Machine-learning estimates, not calculations

C-type yttrium(III) oxide, F_i–P_O center
functional: ML-HSE06
Eb (energy released on pairing) for Fermi energy at mid-gap: 1.21 eV

monoclinic gallia, Mn_i–Fe_Ga center
functional: ML-HSE06
Eb (energy released on pairing) for (Fe_Ga-Mn_i)^+ formed from Fe_Ga^0 + Mn_i^+: 0.35 eV

polar orthorhombic hafnium dioxide in Pca21, Ca_Hf–Al_Hf center
functional: ML-HSE06
Eb (energy released on pairing) for Fermi energy at the conduction band edge: -0.06 eV

zinc-blende ZnS in F-43m, La on Zn's site next to W on Zn's site
functional: surrogate HSE06
Eb (energy released on pairing) for (La_Zn-W_Zn)^2+ formed from La_Zn^+ + W_Zn^+: -0.16 eV

α-aluminium oxide in R-3c, vanadium interstitial complexed with a Zr-for-Al substitution
functional: surrogate HSE06
Eb (energy released on pairing) for Fermi energy at mid-gap: 0 eV

4H-carborundum in P63mc, Pt_C–Be_C center
functional: ML-estimated HSE06
Eb (energy released on pairing) for (Be_C-Pt_C)^2- formed from Be_C^2- + Pt_C^0: 0.81 eV

alpha-quartz SiO2 in P3221, C on O's site next to Cu on Si's site
functional: ML-HSE06
Eb (energy released on pairing) for (C_O-Cu_Si)^+ formed from C_O^2+ + Cu_Si^-: 7.55 eV

rutile GeO2 in P42/mnm, Ca on Ge's site next to Ga on Ge's site
functional: estimated HSE06
Eb (energy released on pairing) for (Ca_Ge-Ga_Ge)^2- formed from Ca_Ge^- + Ga_Ge^-: -0.12 eV

tetragonal strontium titanium oxide, Nb_Sr–Ba_Sr center
functional: ML-predicted HSE06
Eb (energy released on pairing) for Fermi energy at mid-gap: -0.03 eV

BN in F-43m, Fe on B's site next to interstitial Li
functional: estimated HSE06
Eb (energy released on pairing) for Fermi energy at mid-gap: 0.76 eV

2H-aluminium nitride, Si_Al–Fe_Al center
functional: ML-HSE06
Eb (energy released on pairing) for Fermi energy at mid-gap: 0.1 eV

m-zirconium oxide, Mg_Zr–Cd_Zr center
functional: ML-predicted HSE06
Eb (energy released on pairing) for (Cd_Zr-Mg_Zr)^- formed from Cd_Zr^- + Mg_Zr^0: 1.01 eV

zinc-blende gallium(III) arsenide in F-43m, Ge_Ga–Cu_Ga center
functional: ML-predicted HSE06
Eb (energy released on pairing) for (Cu_Ga-Ge_Ga)^- formed from Cu_Ga^2- + Ge_Ga^+: 0.58 eV

ceria (CeO2) in Fm-3m, Ga on Ce's site next to interstitial Li
functional: ML-predicted HSE06
Eb (energy released on pairing) for (Ga_Ce-Li_i)^2+ formed from Ga_Ce^+ + Li_i^+: 0.63 eV

zinc-blende GaP in F-43m, Be on Ga's site next to Sc on Ga's site
functional: ML-predicted HSE06
Eb (energy released on pairing) for Fermi energy at mid-gap: 0.05 eV

zinc-blende ZnSe, pair made of the lithium interstitial and zinc-site boron
functional: ML-HSE06
Eb (energy released on pairing) for neutral defects: 0.81 eV

rhombohedral LaAlO3 in R-3c, Sr on La's site next to W on Al's site
functional: estimated HSE06
Eb (energy released on pairing) for (Sr_La-W_Al)^2- formed from Sr_La^- + W_Al^-: -0.06 eV

wurtzite GaN in P63mc, In on Ga's site next to interstitial vanadium (V, which isn't a vacancy)
functional: surrogate HSE06
Eb (energy released on pairing) for neutral defects: 0.18 eV

ordered Hf0.5Zr0.5O2 in Pc, V_Zr–V_Zr center, modeled as an ordered alloy
functional: estimated HSE06
Eb (energy released on pairing) for (V_Zr-V_Zr)^6- formed from V_Zr^4- + V_Zr^2-: -0.06 eV

bixbyite indium sesquioxide in Ia-3, Cu_i–Y_In center
functional: surrogate HSE06
Eb (energy released on pairing) for Fermi energy at mid-gap: 0.13 eV

diamond-cubic Ge in Fd-3m, Cl on Ge's site next to N on Ge's site
functional: surrogate HSE06
Eb (energy released on pairing) for (Cl_Ge-N_Ge)^+ formed from Cl_Ge^+ + N_Ge^0: 2.62 eV

elemental silicon-I, Fe_i–Co_i center
functional: ML-estimated HSE06
Eb (energy released on pairing) for (Co_i-Fe_i)^2+ formed from Co_i^+ + Fe_i^+: -0.18 eV

rutile (titania), F_O–Ca_Ti center
functional: estimated HSE06
Eb (energy released on pairing) for (Ca_Ti-F_O)^+ formed from Ca_Ti^0 + F_O^+: 0.36 eV

A-type lanthanum(III) oxide, W_La–In_La center
functional: estimated HSE06
Eb (energy released on pairing) for (In_La-W_La)^5- formed from In_La^2- + W_La^3-: -0.11 eV